{"compound": "YPtCo2La", "space_group": "P4/nmm", "method": "ML-HSE", "estimated band-gap energy [eV]": 0.00}
{"compound": "Rh3PdCsO8", "space_group": "P6_3/mmc", "method": "ML-HSE", "estimated band-gap energy [eV]": 0.13}
{"compound": "VTl2RbCl5", "space_group": "Immm", "method": "ML-HSE", "estimated band-gap energy [eV]": 3.39}
{"compound": "Sr2AmTiO6", "space_group": "P4/mmm", "method": "ML-HSE", "estimated band-gap energy [eV]": 2.31}
{"compound": "TiGa2BaO6", "space_group": "C2/c", "method": "ML-HSE", "estimated band-gap energy [eV]": 5.25}
{"compound": "GaBiCaO4", "space_group": "Cmcm", "method": "ML-GW (G0W0@r2SCAN)", "estimated band-gap energy [eV]": 3.33}
{"compound": "Ti3Ca2C4O15", "space_group": "C2", "method": "ML-DD-r2SCANH with spin-orbit coupling", "estimated band-gap energy [eV]": 3.68}
{"compound": "Be4Mg3CdSe8", "space_group": "P-42m", "method": "ML-HSE", "estimated band-gap energy [eV]": 3.47}
{"compound": "BaSrO3", "space_group": "Imma", "method": "ML-HSE", "estimated band-gap energy [eV]": 4.17}
{"compound": "SrTe2S", "space_group": "Pmma", "method": "ML-HSE", "estimated band-gap energy [eV]": 0.00}
{"compound": "Ca2O2ICl", "space_group": "P4/nmm", "method": "ML-DD-r2SCANH with spin-orbit coupling", "estimated band-gap energy [eV]": 4.84}
{"compound": "LuRhMoO6", "space_group": "P42nm", "method": "ML-HSE", "estimated band-gap energy [eV]": 1.75}